crystal	space group	theory	remark	result
La2FeBiO8	C2	ML-r²SCAN	-	electronic permittivity 5.9
orthorhombic lithium cadmium zinc fluoride LiCdZn2F7	Imma	ML-r²SCAN	-	electron effective mass 0.5 m_e
Sr0.5Pb0.5Ti0.75Ge0.25O3/K0.5Ag0.5TaO3 on NaTa0.5Sb0.5O3(001)	-	an ML model of a dielectric-dependent hybrid with spin–orbit coupling	this method failed a lab check	hole barrier from the first layer into the second 0.8 eV
Al3Sc(111) on YF3(001) (β-YF3 structure)	-	ML-r²SCAN+rVV10	this method failed a lab check	work of separation 0.7 J/m²
orthorhombic intermetallic BaAg2Al	Pmn21	ML-r²SCAN, quasi-harmonic to first order	-	mean linear thermal expansion at 300 K by r2SCAN 17 10⁻⁶/K
amorphous Al0.8Ta0.2O1.03N0.44 on a GaN substrate	-	ML-r²SCAN with hybrid band edges	a learned potential made the glass; this method failed a lab check	electron barrier 1.7 eV
AlN (000-1)–V3Ir interface	-	ML-r²SCAN with HSE06 band edges	this method failed a lab check	electron barrier 2.4 eV
tetragonal scandium chromium rhodium boride Sc2CrRh5B2	P4/mbm	ML-r²SCAN	-	formation energy -0.8 eV/atom
Y3Si5 on AlGaAs2(001)	-	ML-r²SCAN	-	interface energy -0.1 J/m²
cubic GaSb (100) contacted by face-centered cubic Ag (100)	-	ML-r²SCAN+rVV10 with HSE06 band edges	this method failed a lab check	electron barrier 0.6 eV
amorphous Zn37Hf32Ge20Mg11 oxide	-	ML-r²SCAN+rVV10	a learned potential made the glass	density 6.6 g/cm³
monoclinic ScC2O5	Cc	ML-r²SCAN+U and HSE06	-	electronic permittivity 2.8
Zr3TiIn4Sn6Te2	Amm2	ML-r²SCAN+rVV10	-	bulk modulus 75 GPa
amorphous 84.4SiO2·8.7B2O3·6.9In2O3	-	ML-r²SCAN	a learned potential made the glass	static dielectric constant 4.7
Y9Sc5Tl3Si10	C2/m	ML-r²SCAN	-	formation energy -0.8 eV/atom
BiScO3–SrxCa1−xHfO3 (x = 0.5) heterointerface grown on KTaO3(001)	-	an ML model of a dielectric-dependent hybrid with spin–orbit coupling	this method failed a lab check	electron barrier from the first layer into the second 1.7 eV